Machine-learning estimates, not calculations

{"compound": "β-Si3N4", "system": "lanthanum substituting for silicon next to substitutional magnesium on the silicon sublattice", "method": "ML-predicted HSE06", "remark": "shallow levels aren't counted", "(-1/-2) level measured from the valence band maximum [eV]": 1.78}
{"compound": "wurtzite ZnO", "space_group": "P63mc", "system": "Ga on Zn's site next to interstitial Mn", "method": "ML-predicted HSE06", "remark": "shallow levels aren't counted", "+1/0 level relative to the VBM [eV]": 2.51}